Throughout this document, values are a machine-learned model's estimates of what the named functional would produce, not calculations or measurements. Some random noise has been added.

Estimated r2SCAN+rVV10 work of separation after relaxation for the interface between Nb(110) and Ta$_2$C(0001) containing 8.4 atoms of Si per square nanometre (remark: this method has passed no lab check, and failed one on pairs that react): 3.93 J/m^2.
Estimated DFT (r2SCAN) predicts the segregation energy per atom (most stable interface position minus a position inside the semiconductor) for an interstitial vanadium atom at the interface that Si(111) forms with TiCr$_2$ (remark: an idealized interface) to be -2.49 eV.
What does estimated DFT (r2SCAN) give for the segregation energy of the Sb_Ge substitutional defect at the plane of contact between a-AlLaO$_3$ and Ge(001) (remark: an idealized interface; a learned potential made the glass)? -0.25 eV.
The estimated hybrid DFT (HSE06) prediction for the interstitial binding energy (relative to the existing neutral cluster and a distant neutral interstitial, positive if bound) of a complex of one vacancy and three S on adjoining lattice sites in silicon (Si) after capturing an extra Li atom between lattice sites is about 1.96 eV.
Next is La on Ge's site next to interstitial O in zinc-blende SiGe (F-43m, an ordered alloy), where estimated hybrid DFT (HSE06) puts the association energy (neutral defects, positive = bound) at 1.6 eV.
Note on a single Na interstitial added to a vacant site bordered by four Sb in substitutional positions in diamond cubic Si (Fd-3m) (remark: all defects neutral): incremental interstitial binding energy with estimated hybrid DFT (HSE06) is about 1.2 eV.
At the estimated r2SCAN+rVV10 level, the work of separation for the CuAu(101)/MoB(112) interface after the addition of F at 0.42 monolayer coverage (remark: this method has passed no lab check, and failed one on pairs that react) is 0.94 J/m^2.
Estimated hybrid DFT (HSE06) | the H$_\text{Ge}$–Zn$_\text{i}$ center in zinc-blende Si$_{0.5}$Ge$_{0.5}$ (alloy with ordered site occupancy) | E$_{bind}$ (> 0 is attractive) for neutral defects | 3.8 eV
For Mo(110)/CaF$_2$(111) with N at 0.55 monolayer coverage between film and substrate (remark: not checked against measurements), estimated DFT (r2SCAN) gives the relaxed work of separation as about 0.3 J/m^2.
Next is W_Ge-Mn_Ge in zinc-blende SiGe (alloy with ordered site occupancy), where estimated hybrid DFT (HSE06) puts the pairing energy for neutral defects (> 0 is attractive) at 0.6 eV.
